# A fitted model's guesses (not simulated directly)

With ML-r2SCAN, we obtain for Nd3InSe6 in Pnnm a binding energy E_pol of a hole polaron of 35 meV.